InAl3As4 (space group P-43m), Sn on In's site, in the growth that favours it most
functional: ML-r2SCAN with HSE06 band edges
remark: further charges may be stable
formation energy with Fermi level in mid gap: 0.1 eV